Approximate values from a learned model for possibly hypothetical materials (not calculations)

When RaRuO3 (P63mc) is calculated with ML-HSE06, the estimated minimum vertical band gap in the presence of SOC is 1.65 eV. We ran ML-r2SCAN on CrRu5Mn4 (No. 123) and found that its root-mean-square Fermi velocity is 3.72 ×10⁵ m/s. We ran ML-r2SCAN+rVV10 on Fr6K2Tl13In3Br30 (No. 12) and found that its m_dh* is 3.22 m₀. When nitrogen on the oxygen site in Ba6SrZr(BO3)6 (No. 148) (growth conditions most conducive to defect formation) is calculated with ML-r2SCAN with HSE06 band edges (remark: further charges may be stable), the formation energy at the VBM for charge state +1 is 1.57 eV.